At the ML-r2SCAN+rVV10 level, C12H10Cl2O2S2 (P21/c) shows a predicted E_gap of 3.14 eV.
At the ML-r2SCAN level, orthorhombic Ce₃N₂Zn (Cmcm) shows a predicted E_gap of 0.00 eV.
According to ML-HSE06, monoclinic Ca₂F₁₀Mg₃ (C2/m) has an ε_∞ of 1.99.
At the ML-HSE06 + spin-orbit coupling level, Zn0.5Cd0.5Se/Al0.25Ga0.75As on InP(001) (remark: this method failed a lab check) shows a conduction-band edge of Al₀.₂₅Ga₀.₇₅As above that of Zn₀.₅Cd₀.₅Se of 0.24 eV.
At the ML-r2SCAN level, a neutral Cu vacancy in orthorhombic AcCuO₃ (Pnma) (Cu-rich limit) shows a defect formation energy of 3.80 eV.
According to ML-HSE06 + spin-orbit coupling, the junction between In₀.₀₆₂₅Ga₀.₉₃₇₅As and In₀.₅Al₀.₁₂₅Ga₀.₃₇₅As₀.₂₅P₀.₇₅, pseudomorphic on GaAs(001) (remark: this method failed a lab check) has a conduction-band edge of In₀.₅Al₀.₁₂₅Ga₀.₃₇₅As₀.₂₅P₀.₇₅ above that of In₀.₀₆₂₅Ga₀.₉₃₇₅As of 0.20 eV.
At the ML-r2SCAN level, the (211) surface of Nb4V2Si5 (Ibam) shows a surface energy σ of 2.31 J/m^2.
At the ML-HSE06 + spin-orbit coupling level, ZnSe0.6875Te0.3125/In0.9375Al0.0625P on GaAs(001) (remark: this method failed a lab check) shows a valence-band edge of ZnSe₀.₆₈₇₅Te₀.₃₁₂₅ above that of In₀.₉₃₇₅Al₀.₀₆₂₅P of 0.05 eV.
According to ML-r2SCAN, quasi-harmonic to first order, tetragonal Ir₄Mn₃V (P-4m2) has a direction-averaged linear expansion coefficient α_L(300 K) computed with the r2SCAN functional of 8.6 ppm/K.
According to ML-r2SCAN, triclinic Ag₃Ga₃GeS₈ (P-1) (remark: without LO-TO splitting) has a highest Γ-point phonon frequency of 407 1/cm.
According to ML-RPBE, a tetragonal Cu₂LiSe₂(114) slab (P-4m2) has a RPBE-calculated hydrogen adsorption energy ΔE_H* of 0.06 eV.
According to ML-HSE06, triclinic Bi₃O₇P (P-1) has a predicted E_gap of 4.03 eV.